Surrogate-model predictions

ML-predicted r2SCAN+rVV10 run on P6/mmm HfB2(10-11) on Pm-3m BaNbO3(100) finished: work of separation = 2.6 J/m²
ML-predicted r2SCAN+rVV10 run on CsBr (110) [Pm3̄m] with a LaRh (010) [Cmcm] overlayer (remark: this method failed a lab check: work of separation) finished: work of separation = 0.5 J/m²
ML-predicted r2SCAN+rVV10 run on Cmcm CaAg(010) on R-3m Sr2NI(11-20) (remark: this method failed a lab check: work of separation) finished: work of separation = 0.7 J/m²
ML-predicted r2SCAN+rVV10 run on TiS₂ (0001) [P3̄m1] with a Ba₂CaWO₆ (101) [I4/m] overlayer finished: work of separation = 0.6 J/m²
ML-predicted r2SCAN+rVV10 run on Rb₂Se₃ (110) [Cmc2₁] with a Sc₅Si₃ (0001) [P6₃/mcm] overlayer (remark: this method failed a lab check: work of separation) finished: work of separation = 2.9 J/m²
ML-predicted r2SCAN+rVV10 run on NdHg (111) [Pm3̄m] with a ZrB₂ (101̄1) [P6/mmm] overlayer finished: work of separation = 2.5 J/m²
ML-predicted r2SCAN+rVV10 run on MoTe₂ (001) [P2₁/m] with a Co₂MnSn (111) [Fm3̄m] overlayer finished: work of separation = 1.6 J/m²
ML-predicted r2SCAN+rVV10 run on P63/mcm Zr5Al3C(0001) on P4/mmm TiAl(001) finished: work of separation = 3.8 J/m²
ML-predicted r2SCAN+rVV10 run on Fd-3m C(111) on I-42d CuPN2(100) finished: work of separation = 3.8 J/m²
ML-predicted r2SCAN+rVV10 run on Li₂Se (111) [Fm3̄m] with a Cu (111) [Fm3̄m] overlayer (remark: this method failed a lab check: work of separation) finished: work of separation = 0.7 J/m²
ML-predicted r2SCAN+rVV10 run on ThTe (110) [Pm3̄m] with a TiTc (111) [Pm3̄m] overlayer finished: work of separation = 3.2 J/m²
ML-predicted r2SCAN+rVV10 run on TiRe (111) [Pm3̄m] with a Ti₄O₅ (101) [I4/m] overlayer finished: work of separation = 4.6 J/m²
ML-predicted r2SCAN+rVV10 run on Pm-3m Ni3Si(100) on P63/mmc Cd(0001) finished: work of separation = 2.7 J/m²
ML-predicted r2SCAN+rVV10 run on KLaTe₂ (101̄4) [R3̄m] with an Ag₂SO₄ (011) [Fddd] overlayer finished: work of separation = 1 J/m²
ML-predicted r2SCAN+rVV10 run on GaAs (111)B [F4̄3m] with a Rh (110) [Fm3̄m] overlayer (remark: this method failed a lab check: work of separation) finished: work of separation = 3.4 J/m²
ML-predicted r2SCAN+rVV10 run on YB₂ (101̄1) [P6/mmm] with a Mg (0001) [P6₃/mmc] overlayer finished: work of separation = 1.5 J/m²
ML-predicted r2SCAN+rVV10 run on P6/mmm TiB2(10-12) on P63/mmc K3Bi(10-11) (remark: this method failed a lab check: work of separation) finished: work of separation = 1.4 J/m²
ML-predicted r2SCAN+rVV10 run on Fe₃Al (111) [Fm3̄m] with a TmTl (111) [Pm3̄m] overlayer finished: work of separation = 2.9 J/m²
ML-predicted r2SCAN+rVV10 run on P-3m1 CaMg2As2(10-11) on Pnnm In4Se3(010) finished: work of separation = 0.4 J/m²
ML-predicted r2SCAN+rVV10 run on V₃S (101) [I4̄2m] with a TmTl (111) [Pm3̄m] overlayer finished: work of separation = 2.6 J/m²
ML-predicted r2SCAN+rVV10 run on RbTmS₂ (101̄4) [R3̄m] with a SrN₆ (011) [Fddd] overlayer finished: work of separation = 0.4 J/m²
ML-predicted r2SCAN+rVV10 run on Ta₂Se₃ (101̄) [P2₁/m] with a Mo (100) [Im3̄m] overlayer finished: work of separation = 2.1 J/m²
ML-predicted r2SCAN+rVV10 run on Ba₂PdF₆ (100) [Cmce] with a Be (0001) [P6₃/mmc] overlayer (remark: this method failed a lab check: work of separation) finished: work of separation = 1.2 J/m²
ML-predicted r2SCAN+rVV10 run on Ce (111) bonded to Sr-terminated SrVO₃ (001) (cubic perovskite type) (remark: this method has passed no lab check, and failed one on pairs that react) finished: work of separation = 1.5 J/m²